Compound, Theory, Remark, Electron barrier [eV]
Si channel with an amorphous Ti₀.₇Si₀.₃O₂ dielectric, ML-r2SCAN with hybrid band edges, a learned potential made the glass; this method failed a lab check, 0.5
1L WS₂ channel with an amorphous Y₀.₆Nd₀.₄O₁.₅ dielectric, ML-r2SCAN with hybrid band edges, a learned potential made the glass; this method failed a lab check; 4f levels left out, 3.2
amorphous Si0.6Ge0.4O2 on Si, ML-r2SCAN with hybrid band edges, a learned potential made the glass; this method failed a lab check, 2.0
Si₃Ge channel with an amorphous Ta₀.₉Sm₀.₁O₂.₄ dielectric, ML-r2SCAN with hybrid band edges, a learned potential made the glass; this method failed a lab check; 4f levels left out, 0.9